Estimated by a model fitted to DFT

monoclinic HfO2, Nb on the Hf site next to a Cu_i interstitial by estimated HSE06 => complex binding energy for total charge 0 0.75 eV
cubic BN, Be on B's site next to Li on B's site by ML-estimated HSE06 => binding energy (positive if they attract) (Be_B(-1) + Li_B(+1) + h⁺ → Be_B–Li_B(+1)) 1.07 eV
B4 ZnO, aluminum replacing a zinc atom next to a S_O substitution by surrogate HSE06 => binding energy, neutral complex from neutral partners -0.33 eV
C (Fd-3m), P on C's site next to interstitial F by estimated HSE06 => binding energy with pair and constituents neutral 5.78 eV
α-quartz SiO2, N on O's site next to interstitial N by ML-predicted HSE06 => binding energy (attraction positive) for N_O(0) + N_i(+1) → N_O–N_i(+1) 2.79 eV
bixbyite In2O3, Al on the In site next to a Na_In substitution by ML-predicted HSE06 => binding energy (positive if they attract) (Fermi level at the conduction band's bottom) 0.11 eV
diamond cubic Si (Fd-3m), vanadium at an interstitial site adjacent to Na at an interstitial site by ML-HSE => complex binding energy ((Na_i–vanadium_i)^2+ from Na_i^+ + vanadium_i^+, energy released on pairing) -0.06 eV
alpha-quartz GeO2 (P3121), first-neighbour pair formed by substitutional Mg on the Ge site and the Hf_Ge substitutional defect by ML-predicted HSE06 => neutral binding energy 0.96 eV
β-Ga2O3, complex of one O atom in an interstitial position and the P_Ga substitutional defect at nearest-neighbour separation by ML-predicted HSE06 => binding energy (positive if they attract) (Fermi level at the conduction band's bottom) 1.42 eV
tetragonal SrTiO3, Te on O's site next to interstitial Ni by surrogate HSE06 => binding energy for E_F pinned at the conduction band's bottom 0.25 eV
β-SiC, Cl_C-F_i pair by surrogate HSE06 => binding energy (positive if they attract) (Fermi level at the conduction band's bottom) 1.3 eV
cubic ZnSe, P substituting for Se paired with interstitial K by ML-HSE06 => complex binding energy with E_F at the conduction band's bottom 0.61 eV
cubic Sc2O3 (Ia-3), K on Sc's site next to W on Sc's site by surrogate HSE06 => neutral binding energy 6.26 eV
zinc-blende GaAs (F-43m), complex of a vacant Ga site and Mn at an interstitial site at nearest-neighbour separation by ML-HSE06 => binding energy at E_F = the conduction band's bottom 1.46 eV
monoclinic ZrO2, first-neighbour pair formed by a single O vacancy and a vacancy on the O sublattice by ML-predicted HSE06 => binding energy (positive if they attract) (Fermi level at the conduction band's bottom) 0.21 eV
hexagonal La2O3 (P-3m1), nearest-neighbour configuration of substitutional Mg on the La site and the Si-on-O substitution by estimated HSE06 => Fermi-level-dependent binding energy at the conduction band's bottom 0.41 eV
2H-MoS2 (P63/mmc), Sn_Mo-V_S pair by surrogate HSE06 => binding energy evaluated at the valence band's top 0.76 eV
bixbyite Y2O3, 1NN complex of Hf occupying one Y site with one Ba atom in place of a host Y atom by ML-estimated HSE06 => E_B (neutral) 4.83 eV
θ-Al2O3 (C2/m), N on O's site next to interstitial Ni by ML-predicted HSE06 => fixed-charge binding energy (q = 0) 1.29 eV
crystalline InGaZnO4, with Ga and Zn ordered in rows, first-neighbour pair formed by S occupying one O site and P occupying one In site by ML-predicted HSE06 => binding energy for all-neutral constituents 0.62 eV
HfZrO4 (Pc), Sb at a site normally held by Hf with the Be_Zr substitutional defect as its nearest neighbour, an ordered alloy by ML-estimated HSE06 => binding energy (positive if they attract) (Be_Zr(0) + Sb_Hf(+1) → Be_Zr–Sb_Hf(+1)) 0.49 eV
2H-WSe2 (P63/mmc), complex of aluminum on the tungsten site and germanium replacing a tungsten atom by ML-estimated HSE06 => pair binding energy at total charge -1 0.12 eV
zinc-blende GaP, single Mg atom replacing Ga with the Sb-on-Ga substitution as its nearest neighbour by ML-HSE06 => binding energy of the -1 complex 0.14 eV
rutile SnO2, Sb substituting for Sn beside Ca substituting for Sn by ML-HSE06 => binding energy (positive if they attract) (Ca_Sn(-1) + Sb_Sn(+1) → Ca_Sn–Sb_Sn(0)) 0.73 eV
wurtzite AlN, N interstitial beside Mn on the Al site by ML-predicted HSE06 => binding energy, neutral complex from neutral partners 1.7 eV
zinc-blende CdTe (F-43m), complex of aluminum at a cadmium site and a sodium atom occupying a cadmium site by estimated HSE06 => complex binding energy with E_F at the valence band's top 0.37 eV
rhombohedral LaAlO3 (R-3c), Se_O-Y_La pair by surrogate HSE06 => binding energy (positive if they attract) (Se_O(+2) + Y_La(0) → Se_O–Y_La(+2)) 0.31 eV
zinc-blende SiGe (F-43m), interstitial Ni next to interstitial O, an ordered alloy by estimated HSE06 => binding energy for all-neutral constituents 0.37 eV
wurtzite GaN, Mg_Ga-Y_Ga complex by ML-predicted HSE06 => binding energy of the complex formed via Mg_Ga(0) + Y_Ga(0) → Mg_Ga–Y_Ga(0) 0.08 eV
zinc-blende InP (F-43m), carbon on the phosphorus site next to tellurium on the phosphorus site by ML-predicted HSE06 => Fermi-level-dependent binding energy at the conduction band's bottom 0.39 eV
MgO (Fm-3m), F_O-Co_i complex by surrogate HSE06 => binding energy for F_O(+1) + Co_i(+2) → F_O–Co_i(+3) -0.92 eV
litharge-type SnO, single O vacancy in the first coordination shell of La at a site normally held by Sn by surrogate HSE06 => complex binding energy for total charge -1 0.26 eV